Estimates, from a fitted model

For each compound: ML-estimated band gap [eV]; ML-estimated Debye temperature Θ_D [K]; ML-estimated enthalpy of formation from the elements [eV/atom]; ML-estimated temperature of fusion [K]; ML-estimated thermal conductivity λ [W/(cm K)]
KBaGdSe3, 3.03 200 -2.08 1612 0.0144
InNa<sub>3</sub>Se<sub>3</sub>, 2.47 190 -1.09 995 0.0112
Li<sub>0.99</sub>Ag<sub>0.01</sub>F, 10.04 690 -3.17 1061 0.104
Ge<sub>0.04</sub>Pb<sub>0.96</sub>Se, 0.23 170 -0.49 1298 0.0147
NaBaP<sub>9</sub>, 1.81 260 -0.42 913 0.0148
LiCsTe, 3.06 160 -1.23 1044 0.0094
EuCu2Ge0.75Sn0.25Se4 (Ama2), 1.73 210 -0.84 1126 0.0100
BiSeCl, 1.52 150 -0.67 804 0.0098